Surrogate-model predictions

Ru (10-10) on top of Nb5Te4 (110) by surrogate r2SCAN+rVV10 → work of separation (WoS) 2.65 J m-2
P3121 IrGe4(0001) on F-43m SiC(111)B by surrogate r2SCAN+rVV10 (remark: this method failed a lab check: work of separation) → work of separation (WoS) 3.11 J m-2